# Output of a DFT surrogate for materials that may not exist

When a (10-1)-oriented monoclinic NiCr3MgO10 surface (C2) is calculated with ML-DFT-r2SCAN, the Ead of H using r²SCAN is -1.20 eV.
When monoclinic YRb2P2S7 (C2) is calculated with ML-r2SCAN+rVV10, the mean linear CTE at 300 K is 21.1 ×10⁻⁶ K⁻¹.
We ran ML-DFT-r2SCAN on orthorhombic PtNiSi2 (Pmc21) and found that its predicted bandgap is 0.00 eV.
When a (02-21)-oriented rhombohedral Ni9In2Y surface (R-3m) is calculated with ML-RPBE, the RPBE adsorption energy of O is -0.74 eV.
We ran ML-DFT-r2SCAN on a (100)-oriented monoclinic Sn2Au4Mg5 surface (P2/m) and found that its E_vac − EF is 4.18 eV.
When BeAl2Te4 (Amm2) is calculated with ML-r2SCAN and r2SCAN+rVV10, the εs is 9.1.
When hexagonal Al3Ir2NiZr3 (P-62m) is calculated with ML-DFT-r2SCAN, the Drude plasma frequency is 3.49 eV.
We ran ML-DFT-PBEsol on a (100)-oriented orthorhombic Mg3Co12Si4Ir5 surface (Cmmm) and found that its E_vac − EF is 4.77 eV.
We ran ML-r2SCAN+rVV10 on Pt3Sn(111) on Zr-ended Zr2SnC(0001) (211 MAX structure) (remark: this method failed a lab check) and found that its ideal work of separation (W_sep) is 4.82 J/m2.
When CsFeAlH6 (P312) is calculated with ML-r2SCAN+rVV10, the electron effective mass m* is 1.24 m0.
When a (010)-oriented orthorhombic Ni2Ti3 surface (Pmmm) is calculated with ML-DFT-r2SCAN, the E_vac − EF is 4.00 eV.
When the MgO(110)/Zn(0001) interface is calculated with ML-r2SCAN+rVV10 with HSE06 band edges, the Schottky barrier to the conduction band is 2.81 eV.
When triclinic Bi6Ga2Zn3O2F26 (P-1) is calculated with ML-DD-r2SCANH with spin-orbit coupling, the predicted bandgap is 7.22 eV.
We ran ML-r2SCAN with HSE06 band edges on Te_As in monoclinic zinc diarsenide (remark: further charges may be stable) and found that its (+/0) thermodynamic transition level above the valence band edge is 0.59 eV.
We ran ML-DFT-HSE06 on triclinic WLa2O6 (P-1) and found that its formation energy from the elements is -3.09 eV per atom.
We ran ML-r2SCAN+rVV10 on monolayer BiOCl on V(110) and found that its unrelaxed W_sep is 2.56 J/m2.
When Fm-3m SrF2(111) on Cmc21 K2S3(100) is calculated with ML-r2SCAN+rVV10 with HSE06 band edges, the VBO (SrF2 − K2S3) is -4.54 eV.
When monoclinic WZrCa2O6 (P21/c) is calculated with ML-r2SCAN+U, the effective mass of a hole (m*h) is 5.5 m0.
When hexagonal Sr2SiON2 (P63mc) is calculated with ML-DFT-r2SCAN, the shear modulus is 50 GPa.
When trigonal Co12In3Ti4O30 (P3m1) is calculated with ML-r2SCAN+U, the effective mass of a hole (m*h) is 12.2 m0.
When Ni on Al's site in Ag2Al2TeS3 (C2) is calculated with ML-DD-RSH-CAM (remark: further charges may be stable), the (0/-) thermodynamic transition level above the valence band edge is 0.78 eV.
We ran ML-DFT-r2SCAN on a film of Mo3Pt on ZrO2 (remark: a learned potential made the glass; this method failed a lab check) and found that its effective work function of the metal on the dielectric is 4.17 eV.
We ran ML-DFT-HSE06 on Y9Lu3C3SBr22 (P1) and found that its predicted bandgap is 2.58 eV.
We ran ML-HSE06 + spin-orbit coupling on the Ge/AlAsSb (Sb content 43.75%) interface grown on InP(001) (remark: this method failed a lab check) and found that its CBO (AlAs0.5625Sb0.4375 − Ge) is 0.52 eV.